Approximate values: calculated results with some random noise added.

According to approximate r2SCAN, the free energy change per solute atom on segregation from the bulk to grain boundaries for Au in the Rh matrix (T = 600 K) equals -0.7 eV.
Estimated highest saddle-point energy for solute jumps for F migration by the vacancy mechanism in In2O3 (Ia-3, bixbyite, on O's site, paired with a vacancy of O, charge +3) (remark: The guest and the vacancy have formal charges of one sign, so they may repel, and be kept together only by the definition) (approximate r2SCAN): about 0.83 eV.
Result for the rhombohedral InGaZnO$_4$ (11-20)/rhombohedral ZnPdF$_6$ (01-12) interface, approximate r²SCAN+rVV10 with HSE06 band edges level, VBO (film − the substrate): about 1.9 eV.
The approximate HSE06 prediction for the binding energy E$_b$ for neutral pair from neutral constituents (isolated defects minus complex) of a silicon–nitrogen defect pair (SiY–NO) in bixbyite yttrium oxide is about 3.9 eV.
The value we adopt for the approximate r2SCAN energy of segregation to the interface from within AlAs of In in place of Al or Ga at the interface of AlAs on GaAs(001) (1.56×10¹⁴ per cm²) is about -0.01 eV.
For F in an interfacial interstitial site of the Si$_{0.75}$Ge$_{0.25}$/Si(001) heterostructure (sheet concentration of 1.69×10¹⁴ atoms/cm²) (remark: the alloy is an ordered stand-in), the approximate HSE06 segregation energy relative to bulk silicon is 0.02 eV.
[approximate r2SCAN] The (+/0) CTL above the VBM for C on O's site next to N on O's site in HfO2 (Pca21) is about 2.8 eV.
Result for the Td-MoTe$_2$/single-layer ZrSe$_2$ contact, approximate r²SCAN+rVV10 level, unrelaxed W$_{sep}$: about 0.4 J m-2.
Approximate r2SCAN puts the energy of segregation to the interface from within GaAs for an interstitial hydrogen atom at the interface of In$_{0.5}$Ga$_{0.5}$P grown on (001)-oriented GaAs (sheet concentration of 1.56×10¹⁴ atoms/cm²) at -0.19 eV.
Based on approximate r²SCAN+rVV10 with HSE06 band edges, the CBO (film − the substrate) for F-43m BeTe(110) on Pm-3m SrTiO3(110) is estimated at 3.0 eV.
For a Σ27(115) grain boundary in Cu with S in hole 1, in a 3-fold cell, the average segregation energy per defect expected from approximate r²SCAN (Ansatz, relaxing) is about -0.81 eV.
Our approximate r2SCAN estimate of the lowest energy found relative to the nearest-neighbour configuration for defects 5.31 Å apart in charge state -2 for a vacancy–germanium defect pair (VY–GeY) in cubic yttrium oxide (Ia-3, cubic) is 0.64 eV.
The approximate HSE06 with spin–orbit coupling CBO (second layer − the first layer) for the AlAs$_{0.4375}$P$_{0.5625}$/Al$_{0.4375}$Ga$_{0.5625}$As heterojunction, pseudomorphic on GaAs$_{0.8125}$P$_{0.1875}$(001) is about 0.5 eV.
Our approximate HSE06 estimate of the change in band lineup (In$_{0.25}$Ga$_{0.75}$N minus GaN) for In$_{0.25}$Ga$_{0.75}$N on (0001) GaN with As substitution for N at the interface (sheet concentration of 2.85×10¹⁴ atoms/cm²) is about -0.15 eV.
